Predictions of a model fitted to DFT for materials that may not exist

Within ML-r²SCAN, the (101) surface of Ba6In2O8(O2) [I4/m] is found to have an ionization potential of 3.8 eV.
Within ML-r²SCAN, the a-SiO2/a-HfO2 heterostructure with a ternary oxide interlayer of 75 cation% Sr and 25 cation% Ce (remark: a learned potential made the glass; this method failed a lab check; the HfO2 is largely crystalline) is found to have a gate threshold voltage shift of -0.91 V.
Within ML-r²SCAN+rVV10, a (10-1)-oriented cesium monoantimonide surface [P21/c] is found to have an ionization potential of 2.2 eV.
Within ML-r²SCAN+rVV10 with HSE06 band edges, the FeSi(110) (P213)/BaWO4(101) (I41/a) heterojunction is found to have a valence band step from BaWO4 to FeSi of 3.5 eV.
InP/In0.875Ga0.125As0.6875P0.3125 (substrate: InAs0.8125Sb0.1875(001)) was studied in ML-HSE06 + SOC (remark: this method failed a lab check), where its conduction band step from InP to In0.875Ga0.125As0.6875P0.3125 equals -0.3 eV.
Within ML-r²SCAN, Hg5Te4Se [P1] (remark: without LO-TO splitting) is found to have a highest Γ-point phonon frequency of 164 cm^-1.
Within ML-r²SCAN+rVV10 and PBEsol+U, MnGa2Te3Se [P1] is found to have an εs of 12.
a (001)-oriented SrY2Rh15 surface [C2221] was studied in ML-r²SCAN, where its workfunction equals 3.3 eV.